Surrogate-model predictions

silicon, nearest-neighbor pair of substitutional scandium on the silicon sublattice and oxygen replacing a silicon atom | surrogate HSE06 (remark: shallow levels aren't counted) | thermodynamic charge transition level (+1/0) from the valence band 0.59 eV
α-quartz SiO2, O interstitial paired with Al occupying one Si site at nearest-neighbour distance | surrogate HSE06 (remark: shallow levels aren't counted) | +1/0 level, VBM-referenced 1.15 eV
HfZrO4 (Pc), Hf_O-Mn_i complex, an ordered alloy | estimated HSE06 (remark: shallow levels aren't counted) | +5/+3 charge-state transition energy above the VBM 2.89 eV
Si2N2O (Cmc21), Sn_Si-F_i complex | ML-estimated HSE06 (remark: shallow levels aren't counted) | (-3/-5) level measured from the valence band maximum 6.54 eV
bixbyite In2O3, Ba replacing an In atom beside Al replacing an In atom | ML-estimated HSE06 (remark: shallow levels aren't counted) | position of the +1/0 level above the VBM 0.62 eV
α-GaN, substitutional Ge on the Ga site and interstitial C on neighbouring sites | ML-estimated HSE06 (remark: shallow levels aren't counted) | +2/+1 level, VBM-referenced 1.22 eV
rhombohedral LaAlO3, 1NN complex of one Cl atom in place of a host O atom with one Y atom in place of a host La atom | ML-estimated HSE06 (remark: shallow levels aren't counted) | +3/+2 thermodynamic level (from VBM) 0.04 eV
theta-Al2O3, Cu_i defect next to P on the O sublattice | ML-estimated HSE06 (remark: shallow levels aren't counted) | transition level above valence band (+3/+2) 1.35 eV
wurtzite AlN, substitutional Zn on the Al site directly beside the N interstitial | ML-HSE06 (remark: shallow levels aren't counted) | -2/-4 ionization level above the VBM 5.42 eV
4H-SiC (P63mc), F in place of one C atom next to S substituting for C | ML-predicted HSE06 (remark: shallow levels aren't counted) | +1/0 level relative to the VBM 2.76 eV
beta-Ga2O3, single As atom replacing Ga next to Al substituting for Ga | estimated HSE06 (remark: shallow levels aren't counted) | +2/0 thermodynamic level (from VBM) 2.9 eV
m-HfO2, complex of Sc occupying one Hf site and N occupying one O site at nearest-neighbour separation | estimated HSE06 (remark: shallow levels aren't counted) | ε(+3/+2) above the valence band maximum 1.5 eV
wurtzite ZnO, Cu atom at an interstitial site beside La at a Zn site | ML-predicted HSE06 (remark: shallow levels aren't counted) | E(+3/+2) − E_VBM 0.34 eV
cubic diamond (C), La_C substitutional defect directly beside the Sn_C substitutional defect | ML-estimated HSE06 (remark: shallow levels aren't counted) | energy of the +2/+1 transition above the valence band top 0.43 eV
2H-MoS2, single Zn atom replacing Mo directly beside P occupying one S site | ML-predicted HSE06 (remark: shallow levels aren't counted) | position of the -1/-2 level above the VBM 1 eV
β-trisilicon tetranitride, pair made of a substitutional indium impurity at the silicon site and an interstitial vanadium atom | surrogate HSE06 (remark: shallow levels aren't counted) | trap level Et − Ev (1+/0) 2.92 eV